Machine-learning estimates, not calculations

Q: What does surrogate r2SCAN+rVV10 give for Fm-3m NiSi2(111) on Pm-3m VIr3(100)?
A: The W_sep is 4.41 J/m2.

Task: estimate the surrogate r2SCAN+rVV10 result for Pnma Sn2S3(001) on P-1 HfZrO4(001) [baddeleyite (001)].
Answer: W_sep 0.57 J/m2

Task: estimate the surrogate r2SCAN+rVV10 result for Pnnm CrB4(101) on Fm-3m ScAs(100).
Answer: W_sep 2.06 J/m2

Task: estimate the surrogate r2SCAN+rVV10 result for P6/mmm MgB2(0001) on C2/m Ca3V2O8(100) (remark: this method failed a lab check: work of separation).
Answer: W_sep 0.99 J/m2

Task: estimate the surrogate r2SCAN+rVV10 result for P4/nmm AgLaOS(102) on Fm-3m CsH(100).
Answer: W_sep 0.58 J/m2

Task: estimate the surrogate r2SCAN+rVV10 result for a hexagonal NbN (10-10)/orthorhombic Pd7Se4 (010) junction.
Answer: W_sep 1.4 J/m2

Q: What does surrogate r2SCAN+rVV10 give for an antiperovskite Ti3AlN (111)/tetragonal Zr2Ni (110) junction?
A: The W_sep is 3.83 J/m2.

Task: estimate the surrogate r2SCAN+rVV10 result for a hexagonal NiAs (10-11)/delafossite PtCoO2 (11-20) junction.
Answer: W_sep 2.11 J/m2

Task: estimate the surrogate r2SCAN+rVV10 result for a fluorite-type HgF2 (110)/monoclinic ZnWO4 (010) junction.
Answer: W_sep 0.7 J/m2

Task: estimate the surrogate r2SCAN+rVV10 result for P42/mnm TiO2(100) on I4/mcm CsN3(112).
Answer: W_sep 0.58 J/m2

Task: estimate the surrogate r2SCAN+rVV10 result for P63/mmc WB2(0001) on Fm-3m ZrO2(111) (remark: this method failed a lab check: work of separation).
Answer: W_sep 2.11 J/m2

Task: estimate the surrogate r2SCAN+rVV10 result for a hexagonal HfB2 (10-11)/hexagonal Ti2GaC (0001) junction.
Answer: W_sep 4.26 J/m2

Q: What does surrogate r2SCAN+rVV10 give for a tetragonal RbAgO (101)/orthorhombic Ge2ON2 (100) junction?
A: The W_sep is 1.5 J/m2.

Task: estimate the surrogate r2SCAN+rVV10 result for a cubic LaSe (100)/cubic TaIr3 (100) junction.
Answer: W_sep 2.82 J/m2

Q: What does surrogate r2SCAN+rVV10 give for a tetragonal CoPt (101)/tetragonal AlInAs2 (100) [zincblende (110)] junction (remark: this method failed a lab check: work of separation)?
A: The W_sep is 2.11 J/m2.

Q: What does surrogate r2SCAN+rVV10 give for a trigonal Ag2F (01-11)/monoclinic In2Ge2O7 (010) junction (remark: this method failed a lab check: work of separation)?
A: The W_sep is 1.28 J/m2.

Q: What does surrogate r2SCAN+rVV10 give for a tetragonal Hf2Si (101)/hexagonal TaS2 (0001) junction?
A: The W_sep is 2.13 J/m2.

Task: estimate the surrogate r2SCAN+rVV10 result for Cmce Ga(100) on P63/mmc MoSe2(0001) (remark: this method failed a lab check: work of separation).
Answer: W_sep 0.43 J/m2

Task: estimate the surrogate r2SCAN+rVV10 result for a fcc Pb (111)/orthorhombic W2C (101) junction.
Answer: W_sep 2.62 J/m2

Q: What does surrogate r2SCAN+rVV10 give for an orthorhombic GdAlO3 (100)/orthorhombic ZnSiN2 (010) junction?
A: The W_sep is 2.03 J/m2.

Task: estimate the surrogate r2SCAN+rVV10 result for a tetragonal SnF4 (001)/cubic PtP2 (100) junction.
Answer: W_sep 0.67 J/m2

Task: estimate the surrogate r2SCAN+rVV10 result for a rhombohedral Ca2AsI (0001)/zinc-blende AlSb (111)A junction.
Answer: W_sep 0.57 J/m2

Task: estimate the surrogate r2SCAN+rVV10 result for an orthorhombic MoP2 (010)/hexagonal CdSe (11-20) junction (remark: this method failed a lab check: work of separation).
Answer: W_sep 0.39 J/m2

Q: What does surrogate r2SCAN+rVV10 give for a trigonal SiO2 (10-11)/cubic ErAuSn (110) junction?
A: The W_sep is 2.66 J/m2.

Task: estimate the surrogate r2SCAN+rVV10 result for P63/mmc Nb2GaC(0001) on P42/n Hf3Ge(100).
Answer: W_sep 4.07 J/m2

Q: What does surrogate r2SCAN+rVV10 give for a tetragonal SrAu2O4 (112)/tetragonal BaS3 (100) junction?
A: The W_sep is 1.32 J/m2.

Q: What does surrogate r2SCAN+rVV10 give for P63/mcm Hf5Ge3(10-10) on Pnma YScO3(100) (remark: this method failed a lab check: work of separation)?
A: The W_sep is 2.49 J/m2.

Task: estimate the surrogate r2SCAN+rVV10 result for a β′-NbRu (101)/chalcopyrite AgAlTe2 (110) junction (remark: this method failed a lab check: work of separation).
Answer: W_sep 2.09 J/m2

Task: estimate the surrogate r2SCAN+rVV10 result for I4/mmm VNi3(112) on Pm-3m PrHg(110).
Answer: W_sep 2.95 J/m2

Task: estimate the surrogate r2SCAN+rVV10 result for the BaO (001)/Cr (110) interface (remark: this method failed a lab check: a work of adhesion's change between two substrates).
Answer: W_sep 1.03 J/m2

Q: What does surrogate r2SCAN+rVV10 give for Fm-3m La(100) on P6/mmm YGa2(0001)?
A: The W_sep is 2.89 J/m2.

Task: estimate the surrogate r2SCAN+rVV10 result for a hexagonal Ru (10-10)/α-Ga (001) junction.
Answer: W_sep 3.73 J/m2